crystal & space group & case & theory & remark & acceptor ionization energy (0/-) [eV] \\
\hline
Ge2 Se6 Sn1 Zr1 & P312 & Se-site vacancy (VSe) & ML-HSE06 & further charges may be stable & 0.87 \\
MgZn3S4 & P-43m & Li on Zn's site & ML-r2SCAN with HSE06 band edges & further charges may be stable & 0.51 \\
Hf1 O3 Zn1 & C2/c & Zn on the Hf site (ZnHf) & ML-HSE06 & further charges may be stable & 0.95 \\
Ba1 F1 Te1 & P21/c & substitutional C on the Te site (CTe) & ML-HSE06 & further charges may be stable & 1.11 \\
O5 Ru1 Ti2 & C2/c & substitutional Mo on the Ti site (MoTi) & ML-r2SCAN with HSE06 band edges & further charges may be stable & 1.41 \\
CdGeMoO6 & P3 & Tm on Mo's site & ML-HSE06 & further charges may be stable; 4f levels left out & 1.38 \\
O3 Y2 & Ia-3 & substitutional Mg on the Y site (MgY) & ML-r²SCAN & further charges may be stable & 1.14 \\
Ga1 P2 Tl1 & P-4m2 & P on the Ga site (PGa) & ML-r2SCAN with HSE06 band edges & further charges may be stable & 1.15 \\
Ba1 O9 Ti4 & Pmmn & substitutional Nb on the Ti site (NbTi) & ML-HSE06 & further charges may be stable & 4.30 \\
Ba1 F1 Ga1 O4 Sr2 & I4/mcm & O-site vacancy (VO) & ML-DD-RSH-CAM & further charges may be stable & 6.83 \\
La1 O12 Sb7 & C2/c & La interstitial (La(i)) & ML-r2SCAN with HSE06 band edges & further charges may be stable & 2.94 \\
titanite-type CaAlTaO5 & - & substitutional Mg on the Ca site (MgCa) & ML-r2SCAN with HSE06 band edges & further charges may be stable & 5.23 \\
Ag1 In3 P2 Se2 & P-4m2 & substitutional N on the Se site (NSe) & ML-HSE06 & further charges may be stable & 0.44 \\
Ag1 In1 Mg2 Se4 & I-42m & substitutional Li on the Mg site (LiMg) & ML-r2SCAN+rVV10 with HSE06 band edges & further charges may be stable & 0.46 \\
Ba2 Sb2 Zn1 & Ibam & substitutional K on the Ba site (KBa) & ML-r2SCAN+rVV10 with HSE06 band edges & further charges may be stable & 0.02 \\
CaAgYTe3 & P21 & Li on Ca's site & ML-HSE06 & further charges may be stable & 0.00 \\
O5 Ta2 & C2/c & substitutional W on the Ta site (WTa) & ML-HSE06 & further charges may be stable & 4.05 \\
ordered Cd0.5Zn0.5As0.5P0.5 & P212121 & Zn on the Cd site (ZnCd) & ML-HSE06 & further charges may be stable & 1.18 \\
Mg2Ge3O8 & C2/m & Br on O's site & ML-r2SCAN with HSE06 band edges & further charges may be stable & 4.85 \\
Ca1 O6 Sr2 W1 & P21/c & substitutional Li on the Sr site (LiSr) & ML-r2SCAN with HSE06 band edges & further charges may be stable & 1.30 \\
Al1 O6 Sc1 Sr1 Ti1 & R3 & substitutional N on the O site (NO) & ML-HSE06 & further charges may be stable & 1.98 \\
Au2 O4 Sr1 & I41/a & substitutional Te on the Sr site (TeSr) & ML-HSE06 & further charges may be stable & 2.95 \\
La2 O9 Si3 & P63/m & O-site vacancy (VO) & ML-HSE06 & further charges may be stable & 6.12 \\
Ge1 O5 Pb3 & P21 & substitutional Al on the Ge site (AlGe) & ML-r2SCAN with HSE06 band edges & further charges may be stable & 0.51 \\